Surrogate-model predictions

| Compound | Functional | Remark | Work of separation [J/m²] |
|---|---|---|---|
| Fm-3m Au(111) on C2/m SrBi2O4(100) | surrogate r2SCAN+rVV10 | this method failed a lab check: work of separation | 0.55 |
| Cmc21 Bi2GeO5(100) on P42/nmc HfO2(100) | surrogate r2SCAN+rVV10 | - | 1.89 |
| BiS₂(110) covered by HfC(100) | surrogate r2SCAN+rVV10 | this method failed a lab check: work of separation | 0.91 |
| IrF₃(01-12) covered by Si₂N₂O(110) | surrogate r2SCAN+rVV10 | - | 2.26 |
| Sr(001) on BN(110) (zinc blende structure) | surrogate r2SCAN+rVV10 | this method failed its lab check | 1.23 |
| cubic ZnS(111)A covered by TiAl₃(001) | surrogate r2SCAN+rVV10 | this method failed a lab check: work of separation | 1.44 |
| AlP(111)B covered by ZrNi₃(0001) | surrogate r2SCAN+rVV10 | this method failed a lab check: work of separation | 2.61 |
| Fm-3m Rh2P(100) on Fm-3m Ir(110) | surrogate r2SCAN+rVV10 | - | 4.95 |